A fitted model's guesses

When an Au interstitial (Au_i) in Sr2Ta2Se7 (strontium tantalum selenide) (Cmcm, #63) is calculated with an ML model of the study of a defect (r²SCAN, against HSE06's band edges) (remark: further charges may be stable), the mid-gap defect formation energy in the most favourable chemical-potential limit is 0.4 eV.

We ran ML-r²SCAN+rVV10 with HSE06 band edges on a Mg antisite on the Cd site (Mg_Cd) in ordered Mg0.5Cd0.5O (P-4m2, #115) (at the allowed chemical potentials that minimize its formation energy) (remark: further charges may be stable) and found that its formation energy (E_F = E_g/2) is 0.0 eV.

We ran ML-r²SCAN+rVV10 with HSE06 band edges on a substitutional K impurity at the Ba site (K_Ba) in BaLaAuTeSe2 (Cmcm, #63) (at the allowed chemical potentials that minimize its formation energy) (remark: further charges may be stable) and found that its formation energy (E_F = E_g/2) is -0.2 eV.

When a substitutional Mn impurity at the Hf site (Mn_Hf) in Hf3SiO8 (I-42m, #121) (at the allowed chemical potentials that minimize its formation energy) is calculated with ML-r²SCAN with HSE06 band edges (remark: further charges may be stable), the formation energy (E_F = E_g/2) is 0.2 eV.

When a substitutional N impurity at the Te site (N_Te) in CsAg5Te3 (cesium silver telluride) (P42/mnm, #136) (at the allowed chemical potentials that minimize its formation energy) is calculated with ML-r²SCAN+rVV10 with HSE06 band edges (remark: further charges may be stable), the formation energy (E_F = E_g/2) is 4.4 eV.

When a substitutional Be impurity at the Zn site (Be_Zn) in ordered ZnS0.25Se0.75 (R3m, #160) (at the allowed chemical potentials that minimize its formation energy) is calculated with ML-r²SCAN+rVV10 with HSE06 band edges (remark: further charges may be stable), the formation energy (E_F = E_g/2) is 0.1 eV.

We ran ML-r²SCAN with HSE06 band edges on a substitutional Zn impurity at the Li site (Zn_Li) in Li2W2O7 (lithium tungsten oxide) (P-1, #2) (at the allowed chemical potentials that minimize its formation energy) (remark: further charges may be stable) and found that its formation energy (E_F = E_g/2) is -0.4 eV.

When a substitutional Sb impurity at the Ge site (Sb_Ge) in orthorhombic BaGe2 (at the allowed chemical potentials that minimize its formation energy) is calculated with ML-r²SCAN with HSE06 band edges (remark: further charges may be stable), the formation energy (E_F = E_g/2) is 0.5 eV.

We ran an ML model of the study of a defect (r²SCAN, against HSE06's band edges, with one trapped carrier's self-interaction removed) on a substitutional C impurity at the N site (C_N) in In3O3N (R3m, #160) (remark: further charges may be stable) and found that its mid-gap defect formation energy in the most favourable chemical-potential limit is 2.2 eV.

We ran ML-r²SCAN with HSE06 band edges on a Li interstitial (Li_i) in MgCN2 (R-3m, #166) (at the allowed chemical potentials that minimize its formation energy) (remark: further charges may be stable) and found that its formation energy (E_F = E_g/2) is 1.3 eV.

When an O vacancy (V_O) in CdNb2O6 (cadmium niobium oxide) (C2/m, #12) (at the allowed chemical potentials that minimize its formation energy) is calculated with ML-r²SCAN with HSE06 band edges (remark: further charges may be stable), the formation energy (E_F = E_g/2) is 0.0 eV.

We ran ML-r²SCAN with HSE06 band edges on a substitutional Al impurity at the As site (Al_As) in RhAs2 (rhodium arsenide) (P21/c, #14) (at the allowed chemical potentials that minimize its formation energy) (remark: further charges may be stable) and found that its formation energy (E_F = E_g/2) is 1.3 eV.

We ran ML-r²SCAN with HSE06 band edges on a substitutional Cl impurity at the O site (Cl_O) in Sn2O(SO4) (P-421c, #114) (at the allowed chemical potentials that minimize its formation energy) (remark: further charges may be stable) and found that its formation energy (E_F = E_g/2) is 1.3 eV.

We ran an ML model of the study of a defect (r²SCAN+rVV10, against HSE06's band edges) on a substitutional Yb impurity at the Bi site (Yb_Bi) in Bi4As2Se3 (P-3m1, #164) (remark: further charges may be stable) and found that its mid-gap defect formation energy in the most favourable chemical-potential limit is 0.7 eV.

We ran ML-r²SCAN with HSE06 band edges on a substitutional Ho impurity at the Sr site (Ho_Sr) in Sr2SiO4 (P21/c, #14) (at the allowed chemical potentials that minimize its formation energy) (remark: further charges may be stable) and found that its formation energy (E_F = E_g/2) is -0.5 eV.

When a substitutional Ag impurity at the As site (Ag_As) in HgAsP (P41212, #92) (at the allowed chemical potentials that minimize its formation energy) is calculated with ML-r²SCAN+rVV10 with HSE06 band edges (remark: further charges may be stable), the formation energy (E_F = E_g/2) is 1.3 eV.